# Neural-network predictions for real and hypothetical materials

ML-HSE06 + spin-orbit coupling gives the Al0.375Ga0.625P0.5Sb0.5/InxGa1−xAs (x = 0.625) heterojunction, pseudomorphic on GaAs(110) (remark: this method failed a lab check) a hole barrier from Al0.375Ga0.625P0.5Sb0.5 into In0.625Ga0.375As of -0.04 eV. ML-r2SCAN+rVV10 predicts that bilayer VIrTe4 (remark: this method failed a lab check) has an energy per unit area required to separate the layers of 0.413 J m⁻². ML-r2SCAN+D3 gives amorphous Te-S (24 at.% S, balance Te) (remark: a learned potential made the glass) an energy of formation per atom of 0.09 eV per atom. ML-r2SCAN+rVV10 gives SrVO3(110) with a Sr(001) overlayer (remark: this method failed a lab check) a reversible work per unit area to separate the interface into two free surfaces of 1.72 J m⁻². ML-RPBE gives a (101)-oriented Zn14BeAl surface (space group No. 123) a RPBE-calculated adsorption energy E_ads for OH of -0.61 eV. ML-r2SCAN+rVV10 predicts that BaCuScSe3 (space group No. 63) has a direction-averaged phonon thermal conductivity of the isotopically pure crystal at room temperature from the Boltzmann transport equation with r2SCAN of 2.56 W/(m K). ML-r2SCAN with HSE06 band edges predicts that an actinium vacancy (Vac_{Ac}) in AcVO4 (space group No. 60) (growth conditions giving the lowest defect formation energy) (remark: further charges may be stable) has a formation energy (EF = Eg/2) of 3.21 eV. ML-r2SCAN gives a dilute Mn solute in W (space group Pm-3n) a heat of solution ΔH_sol from the pure element of 0.48 eV. ML-r2SCAN with HSE06 band edges predicts that a tellurium vacancy (V_{Te}) in Rb2HfTe3 (space group No. 14) (remark: further charges may be stable) has a (+/0) defect level above the top of the valence band of 0.93 eV. ML-r2SCAN predicts that a-ZrO2 covered by crystalline W3Ru (remark: a learned potential made the glass) has an ideal work of separation with unrelaxed surfaces of 3.07 J m⁻². ML-r2SCAN gives Ti4CaGa3 (space group No. 25) a formation energy from the elements of -0.38 eV per atom. ML-r2SCAN+rVV10 predicts that amorphous Ge-Se-S (26 at.% Se and 24 at.% S, balance Ge) (remark: a learned potential made the glass) has a tensile modulus of 32.8 GPa. ML-r2SCAN gives La in the Pd matrix (T = 600 K) a grain-boundary segregation free energy ΔG_seg of -0.94 eV. ML-r2SCAN gives amorphous silicon tantalum magnesium oxide (Si0.54Ta0.33Mg0.13O2.035) (remark: a learned potential made the glass) an estimated band gap Eg including band-tail states of 3.85 eV. ML-r2SCAN with HSE06 band edges gives substitutional rhodium on the titanium site (Rh_{Ti}) in TiO2 (space group No. 61) (growth conditions giving the lowest defect formation energy) (remark: further charges may be stable) a formation energy (EF = Eg/2) of 0.69 eV. ML-RPBE gives a (310)-oriented Sr3Al2As4 surface (space group No. 15) a RPBE-calculated adsorption energy E_ads for CH of 2.10 eV.